Estimates from a network trained on simulations for real and hypothetical materials

| Compound | Symmetry | Case | Method | Result |
|---|---|---|---|---|
| C₇H₄OCl₂ | P2₁, no. 4 | - | ML-r2SCAN | isotropic average of the lattice thermal conductivity tensor at room temperature without isotopic disorder (phonon Boltzmann equation, r2SCAN meta-GGA) 1.44 W m⁻¹ K⁻¹ |
| Th₃Mn₄Be₃O₁₂Se | P4̄3n, no. 218 | T = 300 K | ML-r2SCAN+U | lattice contribution to thermal conductivity in the isotopically pure limit 4.8 W m⁻¹ K⁻¹ |
| SbSeI₂ | C2/m, no. 12 | - | ML-r2SCAN+rVV10 | isotropic average of the lattice thermal conductivity tensor at room temperature without isotopic disorder (phonon Boltzmann equation, r2SCAN meta-GGA) 0.77 W m⁻¹ K⁻¹ |
| X1-Nd₂SiO₅ | - | T = 300 K | ML-r2SCAN | lattice contribution to thermal conductivity in the isotopically pure limit 2.97 W m⁻¹ K⁻¹ |
| BeSnP2 | I-42d | - | ML-r2SCAN+rVV10 | isotropic average of the lattice thermal conductivity tensor at room temperature without isotopic disorder (phonon Boltzmann equation, r2SCAN meta-GGA) 41 W m⁻¹ K⁻¹ |
| Sr₂BaB₂N₄ | C2/m, no. 12 | - | ML-r2SCAN | isotropic average of the lattice thermal conductivity tensor at room temperature without isotopic disorder (phonon Boltzmann equation, r2SCAN meta-GGA) 2.41 W m⁻¹ K⁻¹ |
| ZrCrAsO₆ | P4₂nm, no. 102 | T = 300 K | ML-r2SCAN+U | lattice contribution to thermal conductivity in the isotopically pure limit 13.0 W m⁻¹ K⁻¹ |
| Sc₂BaSO₃ | P1̄, no. 2 | temperature: 300 | ML-r2SCAN | isotropic average of the lattice thermal conductivity tensor at room temperature without isotopic disorder (phonon Boltzmann equation, r2SCAN meta-GGA) 3.5 W m⁻¹ K⁻¹ |
| AlLiB₄C₄ | C2/m, no. 12 | temperature: 300 | ML-r2SCAN | isotropic average of the lattice thermal conductivity tensor at room temperature without isotopic disorder (phonon Boltzmann equation, r2SCAN meta-GGA) 37 W m⁻¹ K⁻¹ |
| GaZn₂CuS₄ | I4̄2m, no. 121 | - | ML-r2SCAN+rVV10 | isotropic average of the lattice thermal conductivity tensor at room temperature without isotopic disorder (phonon Boltzmann equation, r2SCAN meta-GGA) 16.3 W m⁻¹ K⁻¹ |
| ordered SrBeTe₀.₈Se₁.₂ | I4₁/amd, no. 141 | T = 300 K | ML-r2SCAN | lattice contribution to thermal conductivity in the isotopically pure limit 1.19 W m⁻¹ K⁻¹ |
| ZnH₄C₄O₄ | C2/c, no. 15 | - | ML-r2SCAN | isotropic average of the lattice thermal conductivity tensor at room temperature without isotopic disorder (phonon Boltzmann equation, r2SCAN meta-GGA) 1.44 W m⁻¹ K⁻¹ |
| TlBaNF₈ | C2/c, no. 15 | - | ML-r2SCAN | isotropic average of the lattice thermal conductivity tensor at room temperature without isotopic disorder (phonon Boltzmann equation, r2SCAN meta-GGA) 0.64 W m⁻¹ K⁻¹ |
| BiAlBeB₂O₇ | Pnma, no. 62 | T = 300 K | ML-r2SCAN | lattice contribution to thermal conductivity in the isotopically pure limit 6.5 W m⁻¹ K⁻¹ |
| MnCeY₂O₆ | P2₁/c, no. 14 | T = 300 K | ML-r2SCAN+U | lattice contribution to thermal conductivity in the isotopically pure limit 2.74 W m⁻¹ K⁻¹ |
| Ga₃Al₃B₇N₅O₁₂ | P4̄2m, no. 111 | T = 300 K | ML-r2SCAN | lattice contribution to thermal conductivity in the isotopically pure limit 35 W m⁻¹ K⁻¹ |
| Ni₃CoO₈ | R3̄m, no. 166 | T = 300 K | ML-r2SCAN+U+rVV10 | lattice contribution to thermal conductivity in the isotopically pure limit 139 W m⁻¹ K⁻¹ |
| Al₂Ca₅As₆ | Pbam, no. 55 | T = 300 K | ML-r2SCAN+rVV10 | lattice contribution to thermal conductivity in the isotopically pure limit 3.4 W m⁻¹ K⁻¹ |
| ordered Mg₀.₅Hg₀.₅SiAs₂ | I4̄, no. 82 | - | ML-r2SCAN | isotropic average of the lattice thermal conductivity tensor at room temperature without isotopic disorder (phonon Boltzmann equation, r2SCAN meta-GGA) 3.7 W m⁻¹ K⁻¹ |
| Sb₇IrO₁₆ | Cccm, no. 66 | temperature: 300 | ML-r2SCAN | isotropic average of the lattice thermal conductivity tensor at room temperature without isotopic disorder (phonon Boltzmann equation, r2SCAN meta-GGA) 7.8 W m⁻¹ K⁻¹ |
| Ca₄CN₄ | Pnma, no. 62 | T = 300 K | ML-r2SCAN | lattice contribution to thermal conductivity in the isotopically pure limit 2.17 W m⁻¹ K⁻¹ |
| IrYO₃ | Pnma, no. 62 | - | ML-r2SCAN | isotropic average of the lattice thermal conductivity tensor at room temperature without isotopic disorder (phonon Boltzmann equation, r2SCAN meta-GGA) 6.5 W m⁻¹ K⁻¹ |
| VCo₃₀CaO₃₂ | P4/mmm, no. 123 | T = 300 K | ML-r2SCAN+U | lattice contribution to thermal conductivity in the isotopically pure limit 18.3 W m⁻¹ K⁻¹ |
| GdScSn2O7 | P21/c | at 300 K | ML-r2SCAN | lattice contribution to thermal conductivity in the isotopically pure limit 3.8 W m⁻¹ K⁻¹ |
| Li2BiSbTe4 | P2/m | temperature: 300 | ML-r2SCAN+rVV10 | isotropic average of the lattice thermal conductivity tensor at room temperature without isotopic disorder (phonon Boltzmann equation, r2SCAN meta-GGA) 0.98 W m⁻¹ K⁻¹ |
| ordered RbNdSi₀.₅Ge₁.₅Te₄ | R3̄m, no. 166 | temperature: 300 | ML-r2SCAN+rVV10 | isotropic average of the lattice thermal conductivity tensor at room temperature without isotopic disorder (phonon Boltzmann equation, r2SCAN meta-GGA) 0.46 W m⁻¹ K⁻¹ |
| Ag₄ZnGe₃As₄Se₁₂ | P2₁/c, no. 14 | T = 300 K | ML-r2SCAN+rVV10 | lattice contribution to thermal conductivity in the isotopically pure limit 0.50 W m⁻¹ K⁻¹ |
| AlScZnMgSe₅ | R3m, no. 160 | T = 300 K | ML-r2SCAN | lattice contribution to thermal conductivity in the isotopically pure limit 8.0 W m⁻¹ K⁻¹ |
| Na2GaMgSn4 | P21 | temperature: 300 | ML-r2SCAN | isotropic average of the lattice thermal conductivity tensor at room temperature without isotopic disorder (phonon Boltzmann equation, r2SCAN meta-GGA) 0.78 W m⁻¹ K⁻¹ |
| RhF₃ | R3̄c, no. 167 | - | ML-r2SCAN | isotropic average of the lattice thermal conductivity tensor at room temperature without isotopic disorder (phonon Boltzmann equation, r2SCAN meta-GGA) 27.9 W m⁻¹ K⁻¹ |
| W₁₁Zn₁₂TeO₄₈ | C2, no. 5 | T = 300 K | ML-r2SCAN+rVV10 | lattice contribution to thermal conductivity in the isotopically pure limit 2.80 W m⁻¹ K⁻¹ |
| ordered RuSe₀.₅S₁.₅ | P2₁, no. 4 | T = 300 K | ML-r2SCAN+rVV10 | lattice contribution to thermal conductivity in the isotopically pure limit 23.5 W m⁻¹ K⁻¹ |